formula & space group & theory & static relative permittivity \\
\hline
BaY2(SO3)4 & P-1 & ML-r²SCANh & 9.3 \\